ML-DFT-r2SCAN gives NiSc4Sn (space group F-43m) a mean sound speed of 3.08 km/s.
ML-DFT-r2SCAN gives Ga4ReTa5 (space group P4/mmm) a mean sound speed of 2.59 km/s.
ML-DFT-r2SCAN predicts that Ag7GeSi15Tc8 (space group P31m) has a mean sound speed of 3.58 km/s.
ML-DFT-r2SCAN predicts that AgAu3Sn4 (space group R-3m) has a mean sound speed of 1.35 km/s.
ML-r2SCAN+rVV10 predicts that N2O7W (space group P-4) has a mean sound speed of 1.88 km/s.
ML-DFT-r2SCAN gives Au5InSn4 (space group R-3m) a mean sound speed of 1.21 km/s.
ML-DFT-r2SCAN predicts that Y24Ge3Te3As6Se4S8 (space group R3) has a mean sound speed of 3.40 km/s.
ML-DFT-r2SCAN gives BaFeIrSi2 (space group I-4m2) a mean sound speed of 2.75 km/s.